hexagonal Y4CeTe2Se (P6_3mc, no. 186) by ML-r²SCAN+rVV10 -> interband ε2 (1 eV) 28.1
tetragonal Ti3CoIr2 (P4/mmm, no. 123) by ML-r2SCAN -> interband ε2 (1 eV) 27.8
monoclinic Y2Zn4SiIr2 (C2/c, no. 15) by ML-r2SCAN -> interband ε2 (1 eV) 35.3
orthorhombic Sc8Ga2CoAu (Amm2, no. 38) by ML-r2SCAN -> interband ε2 (1 eV) 34.8
orthorhombic La3Y10Am2O15 (Immm, no. 71) by ML-r²SCAN+rVV10 -> interband ε2 (1 eV) 18.6
monoclinic TaNbIr5Zn2 (C2/m, no. 12) by ML-r2SCAN -> interband ε2 (1 eV) 26.8
Cu2Si (Cmcm) by ML-r2SCAN -> interband ε2 (1 eV) 44.8
orthorhombic Sr2AuGe3 (Fmmm, no. 69) by ML-r2SCAN -> interband ε2 (1 eV) 15.6
tetragonal Sc3TaSnIrC2 (P4/mmm, no. 123) by ML-r2SCAN -> interband ε2 (1 eV) 25.9
orthorhombic Sr3MgGaCu (Pca2_1, no. 29) by ML-r2SCAN -> interband ε2 (1 eV) 29.1
monoclinic Ca6AsP2O3 (C2/m, no. 12) by ML-r2SCAN -> interband ε2 (1 eV) 2.17
orthorhombic LaOPo2Si4 (Amm2, no. 38) by ML-r2SCAN -> interband ε2 (1 eV) 10.9
monoclinic ZrPt3Mg9 (C2/m, no. 12) by ML-r2SCAN -> interband ε2 (1 eV) 41.6
monoclinic Y3In2Ga4 (C2/m, no. 12) by ML-r2SCAN -> interband ε2 (1 eV) 18.2
monoclinic Sc2Nb6Fe19Tc9 (C2/m, no. 12) by ML-r2SCAN -> interband ε2 (1 eV) 51.4
tetragonal TiTaNi14 (P4/mmm, no. 123) by ML-r2SCAN -> interband ε2 (1 eV) 55.7
orthorhombic Rh2GeBi (Pmc2_1, no. 26) by ML-r2SCAN -> interband ε2 (1 eV) 27.5
Y2ScMg8 (C2/m) by ML-r2SCAN -> interband ε2 (1 eV) 40.2
cubic TiAl3N4 (Pm-3m, no. 221) by ML-r2SCAN -> interband ε2 (1 eV) 0.68
hexagonal zirconium carbosulfide (P6_3/mmc, no. 194) by ML-r2SCAN -> interband ε2 (1 eV) 34.9
hexagonal VNbGa2 (P6/m, no. 175) by ML-r2SCAN -> interband ε2 (1 eV) 40.8
triclinic Y5Ga3Ir2 (P1, no. 1) by ML-r2SCAN -> interband ε2 (1 eV) 34.7
orthorhombic Ca2Ru2Rh (Immm, no. 71) by ML-r2SCAN -> interband ε2 (1 eV) 19.4
triclinic Sc4Mn8Sb3Pd3C6 (P1, no. 1) by ML-r2SCAN -> interband ε2 (1 eV) 31.1